Estimates from a network trained on simulations for materials that may not exist (not calculations).

We ran ML-r2SCAN on HfMg₂Zr₄UC₄ (P1) and found that its E_coh is 6.3 eV per atom.
When SrMg₂Si₃Se₄ (Fdd2) is calculated with ML-r2SCAN, the E_coh is 3.9 eV per atom.
We ran ML-r2SCAN on OAgSi (P4/nmm) and found that its E_coh is 4.6 eV per atom.
When NaSe (Cm) is calculated with ML-r²SCAN+rVV10, the E_coh is 2.8 eV per atom.
We ran ML-r2SCAN on Cu₃MgCr₈Se₁₆ (R3m) and found that its E_coh is 3.7 eV per atom.
We ran ML-r2SCAN on Nb₂Si₃As (Cmcm) and found that its E_coh is 5.5 eV per atom.
We ran ML-r²SCAN+rVV10 on TiTaSe₄ (C2/m) and found that its E_coh is 5.1 eV per atom.
When K₂Li₄Ti₃O₉ (Cc) is calculated with ML-r2SCAN, the E_coh is 5.4 eV per atom.
When Hf₆Zr₃N (Cmc2₁) is calculated with ML-r2SCAN, the E_coh is 6.4 eV per atom.
When Cs₂AgGdI₆ (Fm-3m) is calculated with ML-r²SCAN+rVV10, the E_coh is 3.2 eV per atom.
When PdPtOs (Pm) is calculated with ML-r2SCAN, the E_coh is 6.0 eV per atom.
We ran ML-r2SCAN on Ir₆PdO₆ (P2₁/m) and found that its E_coh is 5.4 eV per atom.
We ran ML-r2SCAN on HfCoSi (P-62m) and found that its E_coh is 6.0 eV per atom.
We ran ML-r2SCAN on Rb₂SrBeH₆ (P1) and found that its E_coh is 2.5 eV per atom.
We ran ML-r²SCAN+rVV10 on KBeBr₃ (C2/m) and found that its E_coh is 3.3 eV per atom.
We ran ML-r2SCAN on MgGa₄S₇ (Pmn2₁) and found that its E_coh is 3.7 eV per atom.